A fitted model's guesses for known or invented materials

[ML-r²SCAN+rVV10 with HSE06 band edges] gallium(010)/rock salt-structured lithium chloride (001) interface: electron barrier = 4.37 eV
[ML-r²SCAN+rVV10 with HSE06 band edges] titanium aluminide (101)/rutile-structured magnesium fluoride (110) interface: electron barrier = 2.45 eV
[ML-r²SCAN+rVV10 with HSE06 band edges] Pt3Sn(111)/pseudobrookite-structured tantalum(V) nitride (011) interface: electron barrier = 0.43 eV
[ML-r²SCAN+rVV10 with HSE06 band edges] palladium(111)/rutile-structured magnesium fluoride (101) interface: electron barrier = 3.94 eV
[ML-r²SCAN+rVV10 with HSE06 band edges] CuZn(110)/X1 oxyorthosilicate-structured lanthanum oxyorthosilicate (100) interface: electron barrier = 2.75 eV
[ML-r²SCAN+rVV10 with HSE06 band edges] CuAu(101)/fluorite-structured barium fluoride (111) interface: electron barrier = 3.85 eV
[ML-r²SCAN+rVV10 with HSE06 band edges] lead(001)/Zr-terminated orthorhombic perovskite-structured strontium zirconate (101) interface: electron barrier = 1.96 eV
[ML-r²SCAN+rVV10 with HSE06 band edges] indium(101)/silicon nitride (10−10) (β-silicon nitride type) interface: electron barrier = 3.40 eV